A fitted model's guesses for real and hypothetical materials:

## Ga2BiTe in I41/amd
ML-r2SCAN+rVV10 results
ε2 at 0.5 eV excluding the intraband (Drude) term: 34.5

## Ima2 Sr2In2O5(100) on I4/mcm BaTe2(112)
ML-r2SCAN+rVV10 results
interface dipole potential: 0.92 eV

## B12 Ca1 Sr1 in Fm-3m
ML-r2SCAN meta-GGA results
net magnetic moment μ: 0.000 μB per atom

## Hf5 Pd1 Ru4 in P4/mmm
ML-r2SCAN meta-GGA results
ε2 at 0.75 eV excluding the intraband (Drude) term: 40.2